Sr<sub>0.5</sub>Ca<sub>0.5</sub>SnO<sub>3</sub>/PbTiO<sub>3</sub> heterojunction on a (001) LaGa<sub>0.5</sub>Sc<sub>0.5</sub>O<sub>3</sub> substrate | an ML model of a dielectric-dependent hybrid+SOC (remark: this method failed a lab check) | conduction band lineup (PbTiO<sub>3</sub> measured from Sr<sub>0.5</sub>Ca<sub>0.5</sub>SnO<sub>3</sub>) -0.52 eV